ReO3-type ScF<sub>3</sub>(110)/cubic SrS(100) interface; ML-r2SCAN+rVV10 with HSE06 band edges; valence band step from SrS to ScF<sub>3</sub>: -5.17 eV
Ca5AgAl2 (I4/mcm); ML-DFT-r2SCAN; bare plasma frequency ω<sub>pl</sub>: 2.50 eV
cubic antiperovskite Sr<sub>3</sub>BiN(100)/orthorhombic Ba<sub>2</sub>PdF<sub>6</sub>(100) junction; ML-r2SCAN+rVV10 (remark: this method failed a lab check); separation work: 1.66 J m⁻²
TlCrAsO<sub>6</sub> (C2, #5), (100) surface plane; an ML model of the study of adsorption in HSE06 (starting from r2SCAN's structures); HSE06 ΔE<sub>ads</sub>(H): -2.06 eV
Ca<sub>12</sub>MgAg<sub>6</sub> (Im-3, #204), (301) surface plane; ML-DFT-r2SCAN; specific surface energy: 0.60 J m⁻²
ReSeS2 (P-43m); ML-DFT-r2SCAN; high-frequency dielectric constant: 9.4
Cr(110) on CaO(001) (rock salt structure); ML-r2SCAN+rVV10 (remark: this method failed a lab check); ideal work of separation (W<sub>sep</sub>): 1.06 J m⁻²
hexagonal Ti<sub>2</sub>AlC(0001)/monoclinic NbSb<sub>2</sub>(20-1) junction; ML-r2SCAN+rVV10 (remark: this method failed a lab check); separation work: 3.33 J m⁻²
cubic Mg<sub>2</sub>Sn(111)/trigonal BaMg<sub>2</sub>Bi<sub>2</sub>(0001) junction; ML-r2SCAN+rVV10 (remark: this method failed a lab check); separation work: 0.93 J m⁻²
V<sub>3</sub>Rh on a Si(111) substrate; ML-DFT-r2SCAN; interfacial energy γ: 0.04 J m⁻²
Ca<sub>2</sub>Mn<sub>2</sub>Fe<sub>2</sub>BiO<sub>9</sub> (Pmc2<sub>1</sub>, #26); ML-r2SCAN+U; effective mass of holes: 2.48 m₀
Rb<sub>4</sub>Cd<sub>2</sub>NiAu<sub>2</sub>F<sub>16</sub> (P-1, #2), interchange of one Au atom and one Ni atom, charge: 0; ML-DFT-r2SCAN; defect formation energy E<sub>form</sub> of a closely spaced antisite pair: 1.38 eV
Ge/GaAs<sub>0.0625</sub>Sb<sub>0.9375</sub> heterojunction, (110) orientation, at the in-plane lattice constant of InAs; ML-HSE06+SOC (remark: this method failed a lab check); conduction band step from Ge to GaAs<sub>0.0625</sub>Sb<sub>0.9375</sub>: 0.92 eV
Sr<sub>2</sub>BeGe<sub>2</sub>O<sub>7</sub> (P-42<sub>1</sub>m, #113), Vac<sub>O</sub><sup>0</sup> defect, O-rich growth conditions; ML-DFT-r2SCAN; defect formation enthalpy ΔH<sub>f</sub>: 3.52 eV
Ta<sub>3</sub>Sb (Pm-3n, #223), interchange of one Ta atom and one Sb atom, charge: 0; ML-DFT-r2SCAN; defect formation energy E<sub>form</sub> of a closely spaced antisite pair: 2.37 eV
Np<sub>3</sub>Nb<sub>3</sub>Cr<sub>2</sub>O<sub>16</sub> (I4/mmm, #139); ML-r2SCAN+U+rVV10; bulk modulus B<sub>0</sub>: 191 GPa
LaCuHf<sub>2</sub>N<sub>4</sub> (Cmcm, #63), Nb<sub>Hf</sub> defect; ML-DFT-HSE06 (remark: further charges may be stable); (-/0) CTL above the VBM: 1.00 eV
Cd(0001) bonded to LiF(001) (rock salt type); ML-r2SCAN+rVV10 with HSE06 band edges; n-type barrier height: 5.93 eV
Mg<sub>0.1875</sub>Zn<sub>0.8125</sub>O/In<sub>0.1875</sub>Al<sub>0.375</sub>Ga<sub>0.4375</sub>N heterojunction, (0001) orientation, at the in-plane lattice constant of Al<sub>0.25</sub>Ga<sub>0.75</sub>N; ML-HSE06+SOC (remark: this method failed a lab check); valence band step from In<sub>0.1875</sub>Al<sub>0.375</sub>Ga<sub>0.4375</sub>N to Mg<sub>0.1875</sub>Zn<sub>0.8125</sub>O: 0.01 eV
Dy<sub>6</sub>GaAg<sub>6</sub>As<sub>9</sub> (F-43m, #216), Vac<sub>As</sub> defect; ML-DFT-HSE06 (remark: further charges may be stable; 4f levels left out); (0/+) CTL above the VBM: 0.62 eV
GaSb<sub>3</sub>O<sub>6</sub> (Cmc2<sub>1</sub>, #36); ML-DFT-r2SCAN (remark: without LO-TO splitting); highest Γ-point phonon frequency: 754 cm^-1
tetragonal LaOF(101)/cubic Cu<sub>3</sub>TaS<sub>4</sub>(110) interface; ML-r2SCAN+rVV10 with HSE06 band edges; valence band step from Cu<sub>3</sub>TaS<sub>4</sub> to LaOF: -1.74 eV
lanthanum phosphide (P6<sub>3</sub>mc, #186), (11-20) surface plane; ML-r2SCAN+rVV10; ionisation energy: 3.82 eV
cubic GaSb(110)/rhombohedral RbDyO<sub>2</sub>(10-14) junction; ML-r2SCAN+rVV10 (remark: this method failed a lab check); separation work: 0.46 J m⁻²
K<sub>0.5</sub>Na<sub>0.5</sub>Ta<sub>0.5</sub>Nb<sub>0.5</sub>O<sub>3</sub>/SrHfO<sub>3</sub> heterojunction, (001) orientation, at the in-plane lattice constant of Ba<sub>0.5</sub>Sr<sub>0.5</sub>Hf<sub>0.5</sub>Sn<sub>0.5</sub>O<sub>3</sub>; an ML model of a dielectric-dependent hybrid+SOC (remark: this method failed a lab check); conduction band step from K<sub>0.5</sub>Na<sub>0.5</sub>Ta<sub>0.5</sub>Nb<sub>0.5</sub>O<sub>3</sub> to SrHfO<sub>3</sub>: 2.63 eV
V₂Sc₂Na (No. 129), (103) face; ML-DFT-r2SCAN; specific surface energy: 0.88 J m⁻²
amorphous Si50Ta50 oxynitride with 11% N; ML-DFT-r2SCAN (remark: a learned potential made the glass); static dielectric constant: 9.8
Se<sub>74</sub>Si<sub>20</sub>Ge<sub>6</sub> glass; ML-r2SCAN+D3 (remark: a learned potential made the glass); estimated bandgap energy with band tails omitted: 2.00 eV
aluminum, isolated Hf solute atom; ML-DFT-r2SCAN; enthalpy of solution from the pure element: -1.09 eV
Be<sub>2</sub>Sn<sub>2</sub>SbP<sub>3</sub> (C2, #5), (001) surface plane, from the bulk band edges; ML-DFT-HSE06; ionisation energy: 4.67 eV
Sr(111) on SrHfO3(001) (orthorhombic perovskite structure); ML-r2SCAN+rVV10 with HSE06 band edges; n-type barrier height: 0.89 eV
Pd(111) bonded to MgWO<sub>4</sub>(010) (wolframite type); ML-r2SCAN+rVV10 with HSE06 band edges; n-type barrier height: 1.37 eV